Properties predicted by machine learning for possibly hypothetical materials (not first-principles results):

crystal & functional & remark & work of interfacial separation [J m-2] \\
\hline
Fm-3m AgCl(110) on F-43m SiGe(110) & ML-r2SCAN+rVV10 & this method failed a lab check & 1.5 \\
Pm-3m TmTl(110) on Pm-3m NaCaF3(110) & ML-r2SCAN+rVV10 & this method failed a lab check & 1.2 \\
MoSi2-type OsAl$_2$(101)/rhombohedral IrF$_3$(01$\bar{1}$2) stack & ML-r2SCAN+rVV10 & this method failed a lab check & 2.9 \\
Fm-3m Al(110) on P63/mmc Ta2GaC(0001) & ML-r2SCAN+rVV10 & this method failed a lab check & 4.0 \\
tetragonal Cu$_2$CdGeSe$_4$(001)/rhombohedral Al$_2$O$_3$(01$\bar{1}$2) stack & ML-r2SCAN+rVV10 & this method failed a lab check & 0.6 \\
tetragonal TaP(001)/hexagonal Mg(0001) stack & ML-r2SCAN+rVV10 & this method failed a lab check & 2.9 \\
cubic SrO(100)/tetragonal Ba$_3$SiO$_5$(112) stack & ML-r2SCAN+rVV10 & this method failed a lab check & 0.6 \\
orthorhombic CaMnO$_3$(100)/tetragonal AgIn$_5$Se$_8$(001) stack & ML-r2SCAN+rVV10 & this method failed a lab check & 0.5 \\
tetragonal AlInAs$_2$(100) [zincblende (110)]/tetragonal LaOF(100) stack, fit 2 & ML-r2SCAN+rVV10 & this method failed a lab check & 1.6 \\
Fm-3m CaF2(111) on P-6m2 InSe(0001) & ML-r2SCAN+rVV10 & this method failed a lab check & 0.2 \\
trigonal ZrSe$_2$(0001)/cubic CaS(100) stack, fit 2 & ML-r2SCAN+rVV10 & this method failed a lab check & 0.3 \\
tetragonal copper zinc germanium sulfide (001) on an orthorhombic IrGe(101) substrate & ML-r2SCAN+rVV10 & this method failed a lab check & 1.4 \\
hexagonal Ho(0001)/YNd(111) [Pm$\bar{3}$m] stack & ML-r2SCAN+rVV10 & this method failed a lab check & 2.2 \\
tetragonal AlGaAs$_2$(100) [zincblende (110)]/wurtz-stannite AgCd$_2$GaS$_4$(100) stack & ML-r2SCAN+rVV10 & this method failed a lab check & 1.2 \\
Immm V3B4(001) on C2/c ZnSiO3(100) & ML-r2SCAN+rVV10 & this method failed a lab check & 2.4 \\
cubic RbCaF$_3$(110)/monoclinic CuAl(001) stack & ML-r2SCAN+rVV10 & this method failed a lab check & 1.0 \\